# ML estimates for real and hypothetical materials (not calculations)

Calculations on the In0.5625Al0.3125Ga0.125As/In0.375Al0.625As0.75P0.25 interface grown on GaSb(001) with ML-HSE06 + SOC (remark: this method failed a lab check) yield a conduction-band offset (In0.375Al0.625As0.75P0.25 minus In0.5625Al0.3125Ga0.125As) of 0.48 eV.